1. KDySe2 (potassium dysprosium selenide) (R-3m), F substituting for Se (F_Se): an ML model of the study of a defect (r2SCAN, against HSE06's band edges, with one trapped carrier's self-interaction removed) (remark: further charges may be stable) defect's formation energy in mid-gap, under the growth that favours it -0.02 eV
2. β-ZrNCl, interstitial N (N_i), in the growth environment that most promotes this defect: ML-r2SCAN+rVV10 with HSE06 band edges (remark: further charges may be stable) formation energy with Fermi level in mid gap 3.81 eV
3. ordered CdSn0.5Ge0.5P2 (I-4), Sb substituting for Ge (Sb_Ge): an ML model of the study of a defect (r2SCAN, against HSE06's band edges) (remark: further charges may be stable) defect's formation energy in mid-gap, under the growth that favours it 0.91 eV
4. ordered Ge0.5Si0.5O2 (P3_121), P substituting for Si (P_Si), in the growth environment that most promotes this defect: ML-r2SCAN with HSE06 band edges (remark: further charges may be stable) formation energy with Fermi level in mid gap -0.39 eV
5. CaY2ZrO6 (calcium yttrium zirconium oxide) (R3), La substituting for Ca (La_Ca), in the growth environment that most promotes this defect: ML-r2SCAN with HSE06 band edges (remark: further charges may be stable) formation energy with Fermi level in mid gap -0.98 eV
6. In4Ga8As3N9 (Amm2), missing In atom (v_In), in the growth environment that most promotes this defect: ML-r2SCAN+rVV10 with HSE06 band edges (remark: further charges may be stable) formation energy with Fermi level in mid gap 3.81 eV
7. Sr2MgSi2O7 (P-42_1m), Sb substituting for O (Sb_O), in the growth environment that most promotes this defect: ML-r2SCAN with HSE06 band edges (remark: further charges may be stable) formation energy with Fermi level in mid gap 3.49 eV
8. MgHg2CdTe4 (I-42m), N on Te's site, in the growth that favours it most: ML-r2SCAN+rVV10 with HSE06 band edges (remark: further charges may be stable) formation energy with Fermi level in mid gap 3.49 eV
9. LiAg2F6 (lithium silver fluoride) (C2/c), interstitial F (F_i), in the growth environment that most promotes this defect: ML-r2SCAN with HSE06 band edges (remark: further charges may be stable) formation energy with Fermi level in mid gap 1.05 eV
10. TeAsPSeO9 (P2_1/c), interstitial O (O_i), in the growth environment that most promotes this defect: ML-r2SCAN+rVV10 with HSE06 band edges (remark: further charges may be stable) formation energy with Fermi level in mid gap 2.14 eV
11. MgSi2B6 (R3m), missing Mg atom (v_Mg), in the growth environment that most promotes this defect: ML-r2SCAN with HSE06 band edges (remark: further charges may be stable) formation energy with Fermi level in mid gap 0.79 eV
12. Ag2CdSiTe2Se2 (C2), P substituting for Te (P_Te), in the growth environment that most promotes this defect: ML-r2SCAN+rVV10 with HSE06 band edges (remark: further charges may be stable) formation energy with Fermi level in mid gap 0.88 eV